compound	space group	functional	adsorption energy of O by RPBE [eV]
(001)-oriented V12O29 surface	No. 12	ML-RPBE	2.9